These calculated values have been blurred a little, so none is exact

Task: estimate the approximate HSE06 result for Ca on Al's site next to Zn on Al's site in α-Al2O3 (remark: the host may rearrange around Ca_Al–Zn_Al(+1)).
Answer: +1/0 level, VBM-referenced 0.97 eV

Q: What does approximate HSE06 give for Cl at a C site paired with an extra, interstitial H atom in 4H-SiC?
A: The ε(0/-1) above the valence band maximum is 3.67 eV.

Q: What does approximate HSE06 give for Si on Hf's site next to interstitial N in monoclinic HfO2?
A: The E(+1/-1) − E_VBM is 2.94 eV.